Machine-learned estimates follow: all values approximate what the named method would give, and none is a calculation or measurement. Some random noise has been added.

If ML-predicted r²SCAN is used for interstitial Fe at the Ge (001) face beneath a layer of a-TiO₂ (remark: an idealized interface; a learned potential made the glass), the resulting interface segregation energy is about -0.8 eV.
Turning to Sc on Ti's site next to interstitial Co in rutile TiO2 (P42/mnm), the ML-predicted HSE06 pairing energy (neutral pair from neutral constituents, isolated defects minus complex) amounts to 3.2 eV.
In this work, the segregation energy (energy change on moving the dopant from inside the semiconductor to its most stable interface site) for an interstitial Au atom at the junction of PtAl₂ and Si (110) (remark: an idealized interface) at the ML-predicted r²SCAN level is -2.5 eV.
We report the ML-predicted HSE06 binding energy (positive if they attract) (between neutral defects) for O on C's site next to P on C's site in 4H-SiC (P63mc) as 0.67 eV.
For a system consisting of Ag on Ge's site next to As on Ge's site in zinc-blende SiGe (F-43m, an ordered alloy), the ML-predicted HSE06 binding energy (positive if they attract) (between neutral defects) is 1.0 eV.
The best-site segregation energy (interface minus semiconductor interior) obtained with ML-predicted r²SCAN for the Cl_i defect at the interface of Si (110) with an overlayer of Ru (remark: an idealized interface) is -1.9 eV.
Density functional theory with ML-predicted r2SCAN+rVV10 puts the relaxed separation work (lower of the values for leaving the impurity on the film or on the substrate) for a film of Sn (100) on PtSi (111) with O at an areal density of 3.8 nm^-2 at the interface (remark: this method has passed no lab check, and failed one on pairs that react) at 1.8 J/m^2.
Next is Sn on the Si sublattice sitting between the Y (hcp) film and the Si (111) surface (remark: an idealized interface), where ML-predicted r²SCAN puts the solute segregation energy (energy with the dopant at its preferred interface site less that with it in the semiconductor) at -1.37 eV.
